Within ML-DFT-HSE06, Cs<sub>2</sub>Be<sub>3</sub>Ge<sub>2</sub>S<sub>8</sub> (P-1) is found to have an electronic contribution to the polarizability of 42.3 Å³ per formula unit. Within ML-DFT-HSE06, Mg<sub>3</sub>GaO<sub>3</sub>N (P3m1) is found to have a bandgap calculated with spin–orbit coupling (SOC) of 3.22 eV. Within ML-r2SCAN+SOC, AgCs<sub>2</sub>PaS<sub>4</sub> (P2/m) is found to have a k-linear spin-splitting coefficient of the valence band of 0.0000 eV Å. Within ML-DFT-r2SCAN, Ca<sub>6</sub>Co<sub>3</sub>Si<sub>14</sub>Ni<sub>6</sub> (P-1) is found to have a ρλ product along the least favorable axis of 51 ×10⁻¹⁶ Ω m².